ML estimates for known or invented materials (not calculations)

formula; symmetry; functional; bulk resistivity at room temperature [μΩ cm]
MnCo2Ga5; R-3m; ML-PBEsol; 26.1
DyRuZnAl2; I4mm; ML-r²SCAN; 21.4
Zr2Ge3; Imma; ML-r²SCAN; 40.2
W3Ni3SiP2; P-62m; ML-r²SCAN; 89
TbSc2; I41/amd; ML-r²SCAN; 95
Ca6Ir5Al7; P63/mcm; ML-r²SCAN; 75
ScRh2In2; P-3m1; ML-r²SCAN; 13.4
ScPtZnIn; F-43m; ML-r²SCAN; 29.8
ZrVSi; P4/nmm; ML-PBEsol + SOC; 19.0
Hf2InGe2Ir10C12; C2/m; ML-r²SCAN; 65
YZn11Cu3Ag12Ge3; Pc; ML-r²SCAN; 21.5
TaVGe2; Pnnm; ML-r²SCAN; 79